ML estimates for materials that may not exist.

formula, space group, method, remark, result
film of I4/mcm Fe2B (001) on P-4m2 InGaAs2 (112) [zincblende (110)], -, ML-r2SCAN+rVV10 with HSE06 band edges, this method failed a lab check, electron barrier -0.2 eV
a-Fe63Hf14P23 (at.%), -, ML-DFT (r2SCAN), a learned potential made the glass, density 8.6 g/cm³
KNa3P4Pb2O14, P-1, ML-hybrid DFT (HSE06), -, electronic permittivity 2.8
Sc2Ga2Co3Ge2B2, P-31m, ML-DFT (r2SCAN), -, formation energy -0.4 eV/atom